Surrogate-model predictions

| formula | space group | case | theory | result |
|---|---|---|---|---|
| SnO2 | P42/mnm | Hf migration by the interstitial mechanism, rutile, charge +3 | ML-r2SCAN | migration barrier 1.3 eV |
| GaSb | F-43m | S_int carrying total charge +2, zinc-blende | surrogate HSE06 | energy barrier for diffusion (excluding formation) 1.05 eV |
| Al2O3 | - | +1 state of the As_O–V_O complex, θ-phase | ML-estimated r2SCAN | rate-limiting migration barrier 3.01 eV |
| GaP | F-43m | Re migration by the vacancy mechanism, zinc-blende, on Ga's site, paired with a vacancy of Ga, charge -3 | ML-HSE06 | hopping barrier for long-range diffusion 2.48 eV |
| TiN | Fm-3m | gold migration by the vacancy mechanism, rock-salt, on N's site, paired with a vacancy of N | estimated r2SCAN | activation energy for migration 3.42 eV |
| ZrSiO4 | - | +3 state of the interstitial In atom, zircon-type | surrogate r2SCAN | migration barrier 0.42 eV |
| InGaAs2 | P-4m2 | silicon migration by the interstitial mechanism, ordered zinc-blende, charge 0 | surrogate r2SCAN | migration enthalpy 0.54 eV |
| anatase titania | I4_1/amd | interstitial vanadium diffusion, q=+2 | ML-predicted HSE06 hybrid DFT | migration barrier 1.42 eV |
| SiC | F-43m | Hf migration by the interstitial mechanism, 3C, charge +2 | ML-predicted HSE06 | hopping barrier for long-range diffusion 2.07 eV |
| zinc-blende ZnSe | - | Se-site S with an adjacent Se vacancy in charge state +2 | ML-predicted r2SCAN | migration barrier 1.53 eV |
| Ni | - | substitutional P on the Ni sublattice diffusing with a Ni vacancy, fcc | ML-r2SCAN | migration enthalpy 1.19 eV |
| AlAs | - | -2 state of N atom at an interstitial site, zinc-blende | estimated r2SCAN | activation energy for migration 1.61 eV |
| C | Fd-3m | -1 state of mobile interstitial Sb, diamond-cubic | ML-r2SCAN | long-range migration barrier 5.9 eV |
| MoS2 | - | interstitial W atoms [+6], bulk 2H | ML-r2SCAN | migration energy 1.6 eV |
| MgO | Fm-3m | interstitial Ti carrying total charge +3, rock-salt | ML-estimated r2SCAN | migration barrier 1.51 eV |
| BN | F-43m | Cu interstitial carrying total charge 0, zinc-blende | ML-predicted r2SCAN | migration enthalpy 0.63 eV |
| wurtzite BeO | - | interstitial Br, q = +1 | ML-predicted r2SCAN | long-range migration barrier 1.91 eV |
| ZnTe | F-43m | F_Te with a neighbouring V_Te in charge state +1, zinc-blende | surrogate r2SCAN | kinetic barrier to long-range diffusion 1.93 eV |
| Y2O3 | - | Mn(i) in the +1 charge state, bixbyite | ML-r2SCAN | activation energy for migration 0.77 eV |
| In2O3 | - | B on interstitial sites with charge -1, bixbyite | surrogate r2SCAN | migration barrier 1.94 eV |
| rhombohedral YOF | - | 0 state of Pt atom at an interstitial site | ML-HSE06 | hopping barrier for long-range diffusion 1.36 eV |
| wurtzite ZnO | - | 0 state of Ni on the Zn site paired with a Zn vacancy | surrogate HSE06 | migration barrier 1.28 eV |
| rhombohedral LiTaO3 | - | S in interstitial configuration carrying total charge +2 | ML-predicted r2SCAN | kinetic barrier to long-range diffusion 1.17 eV |
| HfSiO4 | - | Ru in interstitial configuration, q = +4, zircon-type | ML-predicted r2SCAN | migration barrier 1.26 eV |